Estimates from a network trained on simulations.

formula  space group  case  method  remark  ionization potential [eV]
Sr2Sb2Se5(121) slab  I4/m  -  ML-r2SCAN  -  4.72
In3SnI5(001) slab  P212121  -  ML-r2SCAN+rVV10  -  5.41
Sr2SiSe4(101) slab  Pnma  -  ML-r2SCAN+rVV10  -  4.76
BaCuPuS3  P2/c  (100) surface  ML-r2SCAN  -  3.41
CuCdSi3As5(100) slab  Pna21  -  ML-r2SCAN+rVV10  -  5.02
LiTmW2O8(100) slab  P2/c  -  ML-r2SCAN  4f levels left out  7.43
ScGa4N5  R3m  (11-20) surface  ML-r2SCAN  -  5.13
Mg2SeI2  R-3m  (10-14) surface  ML-r2SCAN+rVV10  -  5.88
TaGe4P7(110) slab  F-43m  -  ML-r2SCAN  -  5.24
AgHgGaS3(010) slab  Cm  -  ML-r2SCAN  -  5.95
Sc3Zn4GaAg4Se12(010) slab  Cm  -  ML-r2SCAN  -  5.85
MnAl3O6  P-1  (001) surface  ML-r2SCAN  -  5.81